# Approximate values from a learned model for materials that may not exist (not calculations)

PuRh₂ (P4mm), (001) face / ML-DFT (r2SCAN) / work function: 3.51 eV
BaNi4O8 (P-3m1) / ML-r2SCAN+U / predicted band gap: 0.58 eV
Y₃Zn gate electrode on a-HfO₂ / ML-DFT (r2SCAN) (remark: a learned potential made the glass; this method failed a lab check) / effective work function: 3.30 eV
La₂Pd₄AgGe₃ (P4̄m2), (102) face / ML-DFT (r2SCAN) / surface energy: 1.09 J/m2
CaSeO₃ (P2₁/m) / ML-DFT (r2SCAN) / bulk modulus: 64 GPa
(H₃O)LiSO₄ (Pna2₁) / ML-r2SCANh / electronic permittivity: 2.24
amorphous 63.9La₂O₃–29.5SiO₂–6.6TiO₂ (mol%) / ML-DFT (r2SCAN) (remark: a learned potential made the glass) / formation energy: -3.47 eV/atom
alpha-Cr, dilute-limit Ga incorporation / ML-DFT (r2SCAN) / heat of solution from its element: -0.15 eV